Compound; Theory; Remark; Electron tunneling barrier [eV]
amorphous Ga0.6La0.4O1.5 on 4H-SiC; ML-r2SCAN with hybrid band edges; "a learned potential made the glass; this method failed a lab check"; -0.13
amorphous La0.7Ba0.3O0.82N0.35/4H-SiC interface; ML-r2SCAN with hybrid band edges; "a learned potential made the glass; this method failed a lab check"; -0.63